Estimates, from a fitted model

# ML-estimated elastic constant C11 [GPa]; ML-estimated formation enthalpy [eV atom⁻¹]; ML-estimated volume per atom [Å³]; ML-estimated bulk modulus [GPa]; ML-estimated thermal conductivity κ [W/m·K]
Be2 Ge1 O19 P6 100, -2.51, 12.37, 48.4, 3.6
Os1 Si2 360, -0.39, 13.99, 222, 20
H9 Na3 Tm2 79, -0.47, 11.54, 38.5, 3.4
CaLaO3 (P63cm) 180, -3.31, 15.58, 106, 3.2
hexagonal I3 Mn1 Rb1 (P6$_3$/mmc) 23, -1.19, 38.9, 13.7, 0.60
Cr3Sb 200, -0.05, 14.61, 115, 5.8
Cd0.5Ag3.5 110, -0.02, 17.38, 97, 260
O8 Ti1 W2 150, -2.46, 16.56, 79, 3.7
Ir3Sb7 220, -0.43, 22.5, 136, 12
ordered K$_{0.5}$Cs$_{0.5}$Cl 38, -2.28, 34.9, 17.1, 1.4
rhombohedral Br6 K4 Mg1 (R$\bar{3}$c) 33, -2.01, 32.2, 16.3, 0.78
TaTiV 180, -0.03, 16.69, 142, 16
Ti0.97Fe0.03 170, -0.02, 17.30, 106, 18
tetragonal Nb$_{0.1}$V$_{4.9}$Sb$_3$ (I4/mcm) 170, -0.28, 17.37, 93, 3.0
Ca1 I6 Tl4 28, -0.92, 39.2, 15.9, 0.30
Cd1 Mg3 Nd3 Se10 Tl3 70, -1.39, 27.2, 39.0, 0.68